# Surrogate-model predictions for real and hypothetical materials

crystal; symmetry; functional; reflectance below the gap
BeClO; Pmmn; ML-HSE; 0.059
InScAsP; R3m; ML-r2SCAN and r2SCAN+rVV10; 0.30
Al2In6S9Se3; P-3m1; ML-HSE; 0.18
BiCa4PTe; Cmcm; ML-HSE; 0.22
O7Sc2Sn2; Fd-3m; ML-r2SCAN and HSE06; 0.11
CuFeO6Pt2; Cmmm; ML-r2SCAN+U and HSE06; 0.21
CuO4W; I4_1/a; ML-r²SCAN; 0.18
Cs2NiPb2; Cmcm; ML-r2SCAN and r2SCAN+rVV10; 0.28
F6Fr2LiTl; Fm-3m; ML-r²SCAN; 0.055
HfIn6Se9Te4Tl4; P2_1; ML-r2SCAN and r2SCAN+rVV10; 0.24
CaS7Y4; Cm; ML-r2SCAN and r2SCAN+rVV10; 0.18
Co4B6O13; I-43m; ML-r2SCAN and PBEsol+U; 0.10